Estimates, from a fitted model

Columns: ML-estimated band gap E_g [eV]; ML-estimated volume modulus [GPa]; ML-estimated melting point [K]; ML-estimated static relative permittivity
AgMn6F6 = 3.5 76 1243 9.8
Cd2O7Pr2 = 3.4 139 1672 18.4
Bi0.51Sb1.49Se2.73S0.27 = 1.0 33.9 866 97
tetragonal CdAl0.4In1.6S4 (I-4, tetragonal) = 2.7 55 1332 10.7
LuSmS3 = 2.2 80 1837 19.3
C9H11N0.8Ag0.2O3 = 2.8 11.8 419 4.02
PdYSeS = 1.1 79 1462 15.6
Cs0.06K2.94TeH = 3.4 16.6 901 8.5
NdBiN2O8 = 3.5 63 997 13.5
Co2CCl2O3 = 3.9 38.6 930 5.7
rhombohedral Bi2Te0.91S2.09 (R-3m, rhombohedral) = 0.35 41.4 1003 99
orthorhombic Cr3Dy2O12 (Pba2, orthorhombic) = 2.4 49.5 1316 8.7
CCl3.95I0.05 = 5.1 7.0 219 3.08
AgZnPO3 = 3.6 68 1072 9.0
Ti2Eu5Sm6O19 = 2.4 146 2262 30.1
As6Co3H4S14 = 2.0 20.7 663 10.7